Predictions of a model fitted to DFT for possibly hypothetical materials

| Crystal | Functional | Remark | ΔE_f [eV atom⁻¹] |
|---|---|---|---|
| amorphous Si68La27Mg5 oxide | ML-r²SCAN | a learned potential made the glass | -3.15 |
| a-GeSiTeSe (atomic ratio Ge:Si:Te:Se = 39:7:31:23) | ML-r2SCAN+D3 | a learned potential made the glass | -0.04 |
| a-Si–Al–Y–O–N (23.6 at.% Si, 10.6 at.% Al, 3.8 at.% Y, 48.3 at.% O and 13.6 at.% N) | ML-r²SCAN | a learned potential made the glass | -2.58 |
| amorphous Si81Sr11Ta8 oxide | ML-r²SCAN | a learned potential made the glass | -2.97 |
| a-Si–Sr–Y–O (23.4 at.% Si, 8.9 at.% Sr, 4.8 at.% Y and 62.9 at.% O) | ML-r²SCAN | a learned potential made the glass | -3.15 |
| a-Ti–Ta–Ge–O (17.4 at.% Ti, 10.1 at.% Ta, 4.1 at.% Ge and 68.4 at.% O) | ML-r²SCAN | a learned potential made the glass | -2.71 |
| a-GeSiS (atomic ratio Ge:Si:S = 6:13:81) | ML-r2SCAN+D3 | a learned potential made the glass | -0.26 |
| amorphous Si15Ge4As5Te76 | ML-r2SCAN+D3 | a learned potential made the glass | 0.06 |